Estimates, from a fitted model

Columns: ML-estimated hardness [gigapascals]; ML-estimated volume per atom [Å³]; ML-estimated formation enthalpy [eV/at.]
TaPSW, 9.1, 15.61, -0.77
AlAu2Cr2, 3.27, 15.72, -0.16
Hf0.6Nb0.4Si2, 10.0, 15.50, -0.61
Pd0.24O0.72Pt0.02Bi1.02Ag0.03Se0.94S0.02, 1.58, 21.4, -0.72
N12Tm, 1.65, 15.55, 0.30
BaLi2SSe3Si, 2.55, 23.9, -1.5
GdS4 (P4/mbm), 2.48, 21.9, -1.3
Cr0.2Fe0.392Cu0.008Ni0.4, 1.90, 11.84, -0.05
B12Cd, 32.6, 7.92, -0.04
Ta0.04Al0.96C, 12.4, 10.92, -0.21
B2SiW2, 24.0, 10.85, -0.37
B2Nb2V, 21.9, 11.68, -0.74
In3Ti, 1.96, 21.0, -0.18
Ag12As3RbSe11, 0.96, 23.9, -0.21
As8Bi2Hg3S22Tl8, 0.490, 25.4, -0.29
CdY4S7, 3.42, 24.1, -2.1